Approximate values: calculated results with some random noise added.

The lowest energy found at a separation of 4.22 Å relative to the nearest-neighbor pair (charge state +3) for Hf substituting for Y complexed with a vacant O site in cubic yttrium sesquioxide, according to approximate r2SCAN, is -0.16 eV.
If approximate r2SCAN is used for F substituting for O complexed with In substituting for Hf in monoclinic hafnium(IV) oxide, the resulting lowest energy found at a separation of 4.52 Å relative to the nearest-neighbor pair (charge state 0) is about 0.49 eV.
This section concerns Na substituting for Sn complexed with a vacant O site in α-tin(II) oxide, whose lowest energy found at a separation of 4.41 Å relative to the nearest-neighbor pair (charge state +1) in approximate r2SCAN is 0.3 eV.
Note that the approximate r2SCAN lowest energy found at a separation of 3.88 Å relative to the nearest-neighbor pair (charge state -3) for C substituting for O complexed with La substituting for Zr in monoclinic zirconium(IV) oxide is about -0.7 eV.
For the lowest energy found at a separation of 4.56 Å relative to the nearest-neighbor pair (charge state +4) for Si substituting for Zn complexed with Si substituting for Zn in zinc monoxide (remark: Si_Zn–Si_Zn(+4) may not be converged), the approximate r2SCAN value is about -0.9 eV.
Property: lowest energy found at a separation of 3.86 Å relative to the nearest-neighbor pair (charge state -2); system: Mg on Al's site next to N on O's site in alpha-Al2O3 (R-3c) (remark: Mg_Al–N_O(-2) is lower with its parts further apart); approximate r2SCAN value: -0.56 eV.
Approximate r2SCAN | Mg substituting for Zr complexed with Ta substituting for Zr in m-zirconium(IV) oxide | lowest energy found at a separation of 4.56 Å relative to the nearest-neighbor pair (charge state -1) | 0.34 eV
The lowest energy found at a separation of 3.26 Å relative to the nearest-neighbor pair (charge state -1) for F substituting for O complexed with Sr substituting for Hf in o-hafnium(IV) oxide (Pca21), according to approximate r2SCAN, is 0.6 eV.
The lowest energy found at a separation of 4.6 Å relative to the nearest-neighbor pair (charge state 0) for As substituting for Si complexed with B substituting for Ge in zincblende Si0.5Ge0.5 (ordered alloy phase), according to approximate r2SCAN, is about 0.19 eV.
If approximate r2SCAN is used for Ti substituting for Al complexed with Zr substituting for Al in aluminium nitride, the resulting lowest energy found at a separation of 4.37 Å relative to the nearest-neighbor pair (charge state +2) is about -0.08 eV.
Applied to N on O's site next to a vacancy of O in cubic Y2O3 (Ia-3), approximate r2SCAN gives the lowest energy found at a separation of 4.55 Å relative to the nearest-neighbor pair (charge state +1) as about 0.26 eV.
Q: What is the approximate r2SCAN lowest energy found at a separation of 3.88 Å relative to the nearest-neighbor pair (charge state -3) for C substituting for O complexed with Sc substituting for Zr in m-zirconium(IV) oxide? A: -0.7 eV.
Approximate r2SCAN lowest energy found at a separation of 3.73 Å relative to the nearest-neighbor pair (charge state +1) for C substituting for Ga complexed with P substituting for N in gallium mononitride (remark: C_Ga–P_N(+1) can rearrange into a lower defect; C_Ga–P_N can rearrange into a lower defect): about 2.1 eV.
Result for F substituting for O complexed with Ge substituting for Si in α-quartz silicon(IV) oxide, approximate r2SCAN level, lowest energy found at a separation of 3.62 Å relative to the nearest-neighbor pair (charge state +1): 0.15 eV.
For Ga on Zn's site next to Na on Zn's site in wurtzite ZnO (P63mc), the approximate r2SCAN lowest energy found at a separation of 4.56 Å relative to the nearest-neighbor pair (charge state 0) is about 0.09 eV.
For Mo substituting for In complexed with Zn substituting for In in bixbyite diindium trioxide (Ia-3), approximate r2SCAN gives the lowest energy found at a separation of 5.13 Å relative to the nearest-neighbor pair (charge state +2) as 0.8 eV.
In approximate r2SCAN, the lowest energy found at a separation of 5.37 Å relative to the nearest-neighbor pair (charge state -2) associated with Si substituting for Al complexed with a vacant Al site in rhombohedral perovskite lanthanum aluminium oxide is about 0.1 eV.
Approximate r2SCAN | C substituting for O complexed with F substituting for O in monoclinic zirconium(IV) oxide (P21/c) | lowest energy found at a separation of 4.2 Å relative to the nearest-neighbor pair (charge state -1) | 0.1 eV
